Machine-learning estimates for known or invented materials

ML-r²SCAN run on HfAgAu₄ in C2/m, no. 12 finished: ħω_p = 4.84 eV
ML-r2SCAN+rVV10 with HSE06 band edges run on R-3m LiPb(01-12) on Pbcn BiVO4(001) (remark: this method failed a lab check) finished: Schottky barrier height for electrons = 0.27 eV
ML-r2SCAN+rVV10 run on monolayer GaTe on graphite finished: unrelaxed work of separation W_sep = 0.26 J/m2
ML-HSE06 run on CdLa₂Ga₂O₇ in I4/mmm, no. 139 finished: ε∞ = 4.32
ML-r²SCAN run on Sc2Be5C4 in P63/mmc, (30-31) surface finished: vacuum work function = 3.46 eV
ML-r²SCAN run on PtCo₂Si in Pmma, no. 51, (Co_Si + Si_Co) defect complex, charge: 0 finished: formation energy of a close antisite pair = 0.37 eV
ML-r²SCAN run on amorphous tantalum germanium magnesium oxynitride (Ta₀.₄₇Ge₀.₄₄Mg₀.₀₉O₁.₅₀₇N₀.₄₂₅) (remark: a learned potential made the glass) finished: predicted bandgap energy with band tails included = 2.80 eV
ML-r²SCAN run on Ba₈PdAl₂ in C2/m, no. 12 finished: formation energy from the elements = -0.17 eV/atom
ML-r²SCAN run on ScTaNb₂Ga in P2₁/m, no. 11 finished: predicted energy band gap = 0.00 eV
ML-r²SCAN run on Sc₃TeSe₄ in P1̄, no. 2 finished: formation energy from the elements = -1.73 eV/atom
ML-r²SCAN run on vanadium digermanide (VGe₂) in P6/mmm, no. 191, interchange of one Ge atom and one V atom, charge: 0 finished: formation energy of a close antisite pair = 3.37 eV
ML-r2SCAN with HSE06 band edges run on Ti₅Sn₃/ZnS (110) Schottky contact (remark: this method failed a lab check) finished: Schottky barrier height for electrons = 1.09 eV